{"compound": "BiLiS2", "space_group": "P41212", "method": "ML-r2SCAN shifted to the HSE06 gap", "refractive index at 589 nm (across c)": 3.7}